compound & symmetry & method & speed of longitudinal sound waves [km/s] \\
\hline
monoclinic Bi2SbSe5 & P2/m & ML-r2SCAN+rVV10 & 2.72 \\
tetragonal IrZnIn4 & I4/mcm & ML-r²SCAN & 3.58 \\
Y3CoSb4 & R3 & ML-r²SCAN & 4.07 \\
monoclinic IH2CTa2O6 & C2/m & ML-r²SCAN & 3.46 \\
trigonal TiV3In3Co2Sn13 & P-3m1 & ML-r²SCAN & 4.17 \\
La2HfN2Te2 & I4/mmm & ML-r²SCAN & 4.20 \\
tetragonal ordered Sn0.25Ge0.5Si0.25 & I-42d & ML-r²SCAN & 5.22 \\
monoclinic Hg2ZnN2 & C2/m & ML-r²SCAN & 2.57 \\
trigonal Ca8Y16Zn6As3 & P31m & ML-r²SCAN & 4.31 \\
cubic Rh15Pd & Pm-3m & ML-r²SCAN & 6.12 \\
tetragonal LaMg2FeSn & I4mm & ML-r²SCAN & 4.41 \\
Ca9Zn2Ge2Pt9Au2 & R3m & ML-r²SCAN & 3.66 \\
orthorhombic calcium thiosilicate & Fddd & ML-r²SCAN & 5.82 \\
tetragonal ScZrNbO6 & P42nm & ML-r²SCAN & 8.23 \\
orthorhombic YMgAl4 & Pmma & ML-r²SCAN & 6.29 \\
hexagonal Ta4Pt5Sn5 & P-62c & ML-r²SCAN & 4.20 \\
Ge6O11 & Pmm2 & ML-r²SCAN & 6.77 \\
BaAl4O7 & Cmcm & ML-r²SCAN & 6.71 \\
orthorhombic (H3S)Cl & Pnma & ML-r2SCAN+rVV10 & 3.70 \\
tetragonal VGa6Zn & P4/mmm & ML-r²SCAN & 4.52 \\
tetragonal InCu2NiBi4Se5O4 & P4mm & ML-r²SCAN & 3.63 \\
rhombohedral Ca3Al2Ga12Ag4Ir2 & R3m & ML-r²SCAN & 4.39 \\
cubic Sr6BiO8 & Fm-3m & ML-r²SCAN & 5.35 \\
Y5ZrSe4 & I4/m & ML-r²SCAN & 4.80 \\